1. tetragonal Co2CuNi6IrPt3 in P4/mmm, no. 123: ML-r2SCAN maximum on-site magnetic moment 2.2 μB
2. hexagonal Ba2Ca3Si7 in P-62m, no. 189: ML-r2SCAN electronic DOS at the Fermi energy 0.25 per eV per atom
3. tetragonal Hf2MoAu in P4/mmm, no. 123: ML-r2SCAN reflectivity at 550 nm 47 %
4. Mg2Pd9Sb in P4/mmm: ML-r2SCAN vF,rms 3.3 ×10⁵ m/s
5. triclinic H22C14NClO12 in P-1, no. 2: ML-r2SCAN + SOC r2SCAN band gap with spin-orbit coupling 2.8 eV
6. orthorhombic SrCaSn (100) on SiO2 (100) [I-42d], fit 2: ML-r2SCAN+rVV10 interface dipole potential step ΔV -3.6 eV
7. δ-Ni2Si (101) on tetragonal Cu2ZnGeSe4 (101): ML-r2SCAN+rVV10 shortest film–substrate distance 2.3 Å
8. rhombohedral Ba8ZnIn7Ir16 in R-3m, no. 166: ML-r2SCAN Debye temperature TD 199 K
9. triclinic C15H11ClN4 in P-1, no. 2: ML-r2SCAN+rVV10 shifted to the HSE06 gap n at 589 nm 2.0
10. Cu2ZrO3 in P21/c: ML-r2SCAN + SOC spin-splitting energy ΔE (VB) 0.0 meV
11. amorphous Si0.72W0.16Ta0.12O2.22: ML-r2SCAN+rVV10 (remark: a learned potential made the glass) average cation coordination number 4.3
12. Ba4AgGa in P4/mmm: ML-r2SCAN electronic DOS at the Fermi energy 0.7 per eV per atom
13. monoclinic Cs2Rb4Zn2O5 in C2/m, no. 12: ML-r2SCAN density-of-states mass of conduction electrons 0.4 m_e
14. rhombohedral CaNb2O3(PO4)2 in R-3c, no. 167: ML-r2SCAN vib. free energy (1000 K) -172 meV per atom
15. ZrBa5 in C2/m: ML-r2SCAN mean sound velocity vm 1.4 km s⁻¹
16. tetragonal ScZr2Rh2 in I4/mmm, no. 139: ML-r2SCAN plasmonic FOM (−Re ε/Im ε) at 633 nm 0.1
17. trigonal LaAg4Au4 in P-3m1, no. 164: ML-r2SCAN plasmonic FOM (−Re ε/Im ε) at 633 nm 0.9
18. trigonal ordered Hf0.5Zr0.5GeO4 in P-3c1, no. 165: ML-r2SCAN+rVV10 magnetization M 0.00 μ_B/atom
19. triclinic Ni18PdPt2O24 in P-1, no. 2: ML-r2SCAN cell volume per atom 9.7 A^3/atom
20. trigonal KTl2RhCl6 in P-3m1, no. 164: ML-r2SCAN+rVV10 shifted to the HSE06 gap photovoltaic efficiency limit of a 0.5 μm film from direct optical transitions 1 %
21. tetragonal CsLaF4 in P4/mmm, no. 123: ML-r2SCAN shifted to the HSE06 gap ordinary refractive index at 589 nm 1.5
22. orthorhombic Nb3Si4 in Immm, no. 71: ML-r2SCAN elastic constant C12 129 GPa
23. SnSe (111) [Cmcm] deposited on cubic BaSnO3 (100), fit 2: ML-r2SCAN+rVV10 with HSE06 band edges conduction band lineup (SnSe measured from BaSnO3) 0.6 eV
24. orthorhombic Ba2YPdPt2Sn3 in Amm2, no. 38: ML-r2SCAN shear wave velocity 1.9 km s⁻¹